{"formula": "Ag(111) on W-ended W2B(001) (CuAl2 structure)", "xc": "ML-r2SCAN+rVV10", "remark": "this method failed a lab check", "equilibrium contact angle [degrees]": 0}